Machine-learning estimates, not calculations

monoclinic HfO2 [P21/c], complex of a Be_i interstitial and a Ni_i interstitial
functional: ML-HSE06
remark: shallow levels aren't counted
-1/-2 charge-state transition energy above the VBM: 5.35 eV